Estimates for ideal, clean interfaces

P4/nmm BiOI (001)/Pa-3 MgSe2 (100) interface by ML-predicted r2SCAN+rVV10 => work of separation 0.2 J/m²
P63/mmc Os(10-10) on Fd-3m YRh2(100) by ML-predicted r2SCAN+rVV10 => work of separation 4.17 J/m²
I4/mmm Pt2Si (112)/P6/mmm ScB2 (11-20) interface by ML-predicted r2SCAN+rVV10 => work of separation 3.72 J/m²
C2/m TaAs2 (20-1)/P6/mmm VB2 (10-11) interface by ML-predicted r2SCAN+rVV10 => work of separation 2.17 J/m²
Pm-3m CoGa(110) on I4/mcm Ta2B(001) by ML-predicted r2SCAN+rVV10 => work of separation 4.11 J/m²
P-4m2 CdZnTe2 (001) [zincblende (100)]/Fm-3m LiF (100) interface by ML-predicted r2SCAN+rVV10 => work of separation 0.29 J/m²
Fm-3m ThN (110)/Pm-3m LaAlO3 (110) interface by ML-predicted r2SCAN+rVV10 (remark: this method failed a lab check: work of separation) => work of separation 2.61 J/m²
P4/mbm Nb3Si2 (100)/C2/m NbAs2 (10-1) interface by ML-predicted r2SCAN+rVV10 => work of separation 2.53 J/m²
P4/mbm Mo3B2 (100)/C2/m CoGe (001) interface by ML-predicted r2SCAN+rVV10 => work of separation 5.18 J/m²
Cu (001) deposited on N-terminated ε-TaN-structured TaN (11−21) by ML-predicted r2SCAN+rVV10 (remark: this method has passed no lab check, and failed one on pairs that react) => work of separation 2.46 J/m²
P41212 Ti5Si4(100) on P63/mmc Zr3Al3C5(0001) by ML-predicted r2SCAN+rVV10 => work of separation 2.75 J/m²
Fd-3m YIr2 (110)/Fm-3m YB12 (110) interface by ML-predicted r2SCAN+rVV10 => work of separation 5.34 J/m²